SnFe14Ca (Amm2); ML-r²SCAN; plasma frequency 3.4 eV
La2Zr2Ni7W14 (R-3m); ML-r²SCAN, quasi-harmonic to first order; mean linear thermal expansion at 300 K by r2SCAN 6 10⁻⁶/K
MoCa3O5 (P21), Ca vacancy, at the allowed chemical potentials that minimize its formation energy; ML-r²SCAN with HSE06 band edges (remark: further charges may be stable); formation energy with Fermi level in mid gap 0.8 eV
MnB (Cmcm), (111) surface; ML-RPBE; adsorption energy of H by RPBE -0.3 eV
KNaY2Zr2O8 (P-421m); ML-r²SCAN; mean electron mass 0.7 electron masses
BeSiAsP (Cc), Li on Be's site; ML-r²SCAN with HSE06 band edges (remark: further charges may be stable); transition level above valence band (0/-1) 0.1 eV
Nb2N (P42/mnm); ML-r²SCAN; resistivity at 300 K 28 μΩ cm
CaHPO3·H2O (P21/c); ML-r²SCAN+rVV10; hole mass 9 m_e
SrLa2O4 (Cmcm); ML-PBE0; static permittivity 28
Zn4MgCaSe6 (P63mc), (10-10) facet; ML-r²SCAN+rVV10; surface energy 0.5 J/m²
AuRhBa2 (Amm2), neutral Ba vacancy, Ba-rich limit; ML-r²SCAN; defect formation energy 2.4 eV
Ba6NiAgAu2 (P-3m1); ML-r²SCAN; resistivity at 300 K 61 μΩ cm